Machine-learning estimates, not calculations

| Formula | Space group | System | Method | Result |
|---|---|---|---|---|
| CuAu-I ordered InGaAs2 | P-4m2 | B on In's site next to interstitial C, an ordered alloy | ML-estimated HSE06 | complex binding energy (energy released on pairing) for B_In× + C_i• ⇌ (B_In–C_i)• 0.97 eV |
| α-quartz GeO2 | - | migration of the Co interstitial, +1 charge state | ML-estimated r²SCAN | migration barrier 0.35 eV |
| 4H-SiC | No. 186 | substitutional Sb on the C site complexed with substitutional B on the Si site (SbC–BSi) | ML-predicted HSE06 | complex binding energy (energy released on pairing) for B_Si′ + Sb_C• ⇌ (B_Si–Sb_C)× 1.88 eV |
| ZnSe | F-43m | W migration by the interstitial mechanism, zinc-blende, charge +2 | ML-r²SCAN | migration barrier 1.04 eV |